None of the values below was calculated or measured; each is a machine-learned estimate of what the named method would yield. Some random noise has been added.

We report the ML-predicted r2SCAN impurity-modified work of separation for the interface between Au(001) and bixbyite-type In2O3(110) containing C at an areal density of 13.8 nm^-2 (remark: not checked against measurements) as about 0.4 J/m2.
With the ML-predicted r2SCAN functional, the segregation energy per atom (most stable interface position minus a position inside the semiconductor) for the PtSi (MnP type)/Ge(111) heterointerface hosting the P_Ge substitutional defect (remark: an idealized interface) works out to about -1.2 eV.
For reference, the ML-predicted HSE06 pair binding energy for silicon containing one N atom in an interstitial position and substitutional Se as nearest neighbours (remark: all defects neutral) is 0.69 eV.
We consider substitutional Ru on the Si site in the first coordination shell of Al on the Ge sublattice in SiGe (remark: all defects neutral), for which the ML-predicted HSE06 defect-pair binding energy is 0.6 eV.
The pairing energy (isolated neutral defects minus neutral pair, positive if bound) for Sb on the Si sublattice paired with the Cr interstitial at nearest-neighbour distance in SiGe, ordered as zinc blende (the real alloy is random), according to ML-predicted HSE06, is 0.2 eV.
Q: What is the ML-predicted r2SCAN best-site segregation energy for the vanadium interstitial at the interface between Ti3Pt5 (relaxed from COD 1522192) and Si(111) (remark: an idealized interface)? A: -2.05 eV.
ML-predicted r2SCAN+rVV10 film-substrate work of separation (including relaxation, with the impurity remaining on the surface where it is more stable) for the interface between Cr(110) and La2O3(0001) (A-type sesquioxide structure) containing Cl at 12.2 atoms per nm² (remark: this method failed a lab check: a work of adhesion's change between two substrates): 0.8 J/m2.
Estimated work of separation (relaxed separated slabs minus the joined interface, per unit area, with the impurity on its preferred side) for Al(001) deposited over 6.3 atoms/nm² of F on MgO(001) (rock salt structure) (remark: this method failed a lab check: a work of adhesion's change between two substrates) (ML-predicted r2SCAN+rVV10): 0.91 J/m².
With exchange and correlation described by ML-predicted HSE06, the full dissociation energy (cost of separating the cluster into a vacancy and individual dopants, all neutral) for a monovacancy with two C and two Al substituted in its first shell in germanium is about 0.7 eV.
